Estimated by a model fitted to DFT

Q: What does ML-r²SCAN+rVV10 give for Fm-3m TiC (100) with a Cmcm ZrSi (010) overlayer?
A: The work of separation is 2.32 J/m².

Q: What does ML-r²SCAN+rVV10 give for I4/mmm Sr3Ti2O7 (001) with a Cmcm TiSi2 (010) overlayer (remark: this method failed a lab check: work of separation)?
A: The work of separation is 1.24 J/m².

Q: What does ML-r²SCAN+rVV10 give for F-43m GaN (110) with a Cmce KO (010) overlayer?
A: The work of separation is 0.79 J/m².

Q: What does ML-r²SCAN+rVV10 give for Ga(010) on LaScO3(100) (orthorhombic perovskite structure) (remark: this method failed a lab check: a work of adhesion's change between two substrates)?
A: The work of separation is 1.18 J/m².

Q: What does ML-r²SCAN+rVV10 give for Cmce KO (110) with a P42/mnm ZnF2 (100) overlayer?
A: The work of separation is 1.22 J/m².

Task: estimate the ML-r²SCAN+rVV10 result for Cmcm SrSn (010) with a Fm-3m LaMg3 (111) overlayer.
Answer: work of separation 1.02 J/m²

Task: estimate the ML-r²SCAN+rVV10 result for a Li (110) coating on N-ended TaN (10−12) (tungsten carbide type) (remark: this method has passed no lab check, and failed one on pairs that react).
Answer: work of separation 2.47 J/m²

Task: estimate the ML-r²SCAN+rVV10 result for P63/mmc Zr3Al3C5 (0001) with a P63/mmc Ti2AlN (0001) overlayer.
Answer: work of separation 3.7 J/m²

Q: What does ML-r²SCAN+rVV10 give for I4/mmm Sr3Ti2O7 (001) with a Pnma Ir2Si (100) overlayer (remark: this method failed a lab check: work of separation)?
A: The work of separation is 1.66 J/m².

Task: estimate the ML-r²SCAN+rVV10 result for Ccce AuSn4(010) on Fm-3m Rh(111).
Answer: work of separation 2.98 J/m²

Task: estimate the ML-r²SCAN+rVV10 result for C2/m NbTe2 (20-1) with a Fm-3m Ir (111) overlayer.
Answer: work of separation 1.78 J/m²

Q: What does ML-r²SCAN+rVV10 give for a W (110) coating on orthorhombic perovskite-type SrSnO3 (001) (remark: this method failed a lab check: a work of adhesion's change between two substrates)?
A: The work of separation is 3.22 J/m².

Task: estimate the ML-r²SCAN+rVV10 result for F-43m GaAs (100) with a P4/mmm FePd (001) overlayer (remark: this method failed a lab check: work of separation).
Answer: work of separation 3.01 J/m²

Task: estimate the ML-r²SCAN+rVV10 result for I4/mcm CuAl2(110) on I-42m Ag2BaGeS4(110) (remark: this method failed a lab check: work of separation).
Answer: work of separation 1.32 J/m²

Task: estimate the ML-r²SCAN+rVV10 result for Fm-3m YB12(100) on Fdd2 Ag2O3(010) (remark: this method failed a lab check: work of separation).
Answer: work of separation 7.32 J/m²

Task: estimate the ML-r²SCAN+rVV10 result for P4/nmm NaMgAs (101) with a F-43m SiC (100) overlayer.
Answer: work of separation 2.07 J/m²

Q: What does ML-r²SCAN+rVV10 give for Ca(001) on MoB(110) (α-MoB structure) (remark: this method has passed no lab check, and failed one on pairs that react)?
A: The work of separation is 2.3 J/m².

Q: What does ML-r²SCAN+rVV10 give for C2/m CoGe(100) on R-3m NaHF2(11-20) (remark: this method failed a lab check: work of separation)?
A: The work of separation is 0.44 J/m².

Task: estimate the ML-r²SCAN+rVV10 result for Fm-3m Co (100) with a R-3c Ti2O3 (01-12) overlayer.
Answer: work of separation 2.58 J/m²

Task: estimate the ML-r²SCAN+rVV10 result for I4/mcm CuAl2 (101) with a Pmmn Ag3Sn (100) overlayer.
Answer: work of separation 1.85 J/m²

Task: estimate the ML-r²SCAN+rVV10 result for a Ti (0001) coating on BN (110) (zinc blende type) (remark: this method failed its lab check).
Answer: work of separation 3.65 J/m²

Q: What does ML-r²SCAN+rVV10 give for P42/mnm GeO2 (101) with a Pnnm RuP2 (010) overlayer?
A: The work of separation is 1.98 J/m².

Task: estimate the ML-r²SCAN+rVV10 result for a K (110) coating on Ti-ended 211 MAX-type Ti2AlC (0001) (remark: this method has passed no lab check, and failed one on pairs that react).
Answer: work of separation 0.92 J/m²

Q: What does ML-r²SCAN+rVV10 give for Fm-3m Na2Se (110) with a F-43m CuCl (110) overlayer?
A: The work of separation is 0.63 J/m².

Task: estimate the ML-r²SCAN+rVV10 result for Pm-3m Ni3Si(111) on Im-3m Li(100).
Answer: work of separation 2.05 J/m²

Q: What does ML-r²SCAN+rVV10 give for I-42d AgInS2 (101) with a F-43m NbFeSb (110) overlayer?
A: The work of separation is 1.75 J/m².

Q: What does ML-r²SCAN+rVV10 give for I4/mmm TiAl3 (101) with a P63/mmc Ti3AlC2 (0001) overlayer?
A: The work of separation is 3.56 J/m².

Q: What does ML-r²SCAN+rVV10 give for Pnma Ca2GeO4 (010) with a Pbcn BiVO4 (001) overlayer?
A: The work of separation is 1.36 J/m².

Q: What does ML-r²SCAN+rVV10 give for F-43m HfPdSn (110) with a Fm-3m Cs2GeF6 (110) overlayer?
A: The work of separation is 0.78 J/m².

Q: What does ML-r²SCAN+rVV10 give for a Rh (001) coating on Ti-ended 312 MAX-type Ti3AlC2 (0001) (remark: this method has passed no lab check, and failed one on pairs that react)?
A: The work of separation is 6.29 J/m².

Task: estimate the ML-r²SCAN+rVV10 result for R-3m RbDyO2 (0001) with an I4/mmm Rb2HgO2 (001) overlayer.
Answer: work of separation 0.42 J/m²

Q: What does ML-r²SCAN+rVV10 give for Fm-3m Co2FeAl (110) with a P-3m1 SiTe2 (10-10) overlayer?
A: The work of separation is 2.11 J/m².